Surrogate-model predictions

Formula & Space group & System & Theory & Result \\
\hline
monoclinic ordered Hf$_{0.5}$Zr$_{0.5}$O$_{2}$ & Pc, No. 7 & $\mathrm{C_{O}}$-$\mathrm{Sr_{Hf}}$ associate, compositionally ordered alloy & surrogate DFT-HSE06 & binding energy for $\mathrm{C_{O}}^{••}$ + $\mathrm{Sr_{Hf}}$′′ → ($\mathrm{C_{O}}$–$\mathrm{Sr_{Hf}}$)$^{×}$ (energy released on pairing) 1.34 eV \\
wurtzite AlN & P6$_{3}$mc, No. 186 & $\mathrm{Ga_{Al}}$-$\mathrm{P_{Al}}$ associate & ML-estimated DFT-HSE06 & binding energy for $\mathrm{Ga_{Al}}^{×}$ + $\mathrm{P_{Al}}^{×}$ → ($\mathrm{Ga_{Al}}$–$\mathrm{P_{Al}}$)$^{×}$ (energy released on pairing) 0.12 eV \\
bixbyite In2O3 & Ia-3 & B on In's site next to Mg on In's site & estimated DFT-HSE06 & binding energy for $\mathrm{B_{In}}^{×}$ + $\mathrm{Mg_{In}}^{×}$ → ($\mathrm{B_{In}}$–$\mathrm{Mg_{In}}$)$^{×}$ (energy released on pairing) 0.51 eV \\
zinc-blende ZnSe & - & rhenium–vacancy pair moving on the zinc sublattice, charge state -2 & estimated DFT-r2SCAN & migration barrier 1.72 eV \\